Properties predicted by machine learning for possibly hypothetical materials (not simulated directly).

Crystal; Functional; Remark; Result
amorphous yttrium silicon magnesium oxide (Y0.69Si0.21Mg0.1O1.555); ML-HSE06; a learned potential made the glass; estimated E_g (with band tails) 5.20 eV
a-Si23.9Ti12.8O43N20.3; ML-HSE06; a learned potential made the glass; estimated E_g (with band tails) 3.00 eV
amorphous Ge89Al11 oxide; ML-r2SCAN; a learned potential made the glass; estimated E_g (with band tails) 3.71 eV
amorphous lanthanum silicon titanium magnesium oxide (La0.63Si0.19Ti0.1Mg0.08O1.605); ML-HSE06; a learned potential made the glass; estimated E_g (with band tails) 5.00 eV
amorphous As19Ga31Ge13S37; ML-HSE06; a learned potential made the glass; estimated band gap excluding tail states 2.25 eV
amorphous S42Y38Mg11La9 oxide; ML-HSE06; a learned potential made the glass; estimated E_g (with band tails) 5.61 eV
amorphous silicon titanium aluminum oxide (Si0.48Ti0.41Al0.11O1.945); ML-HSE06; a learned potential made the glass; estimated E_g (with band tails) 4.43 eV
a-GeTe3; ML-r2SCAN+D3; a learned potential made the glass; estimated band gap excluding tail states 0.91 eV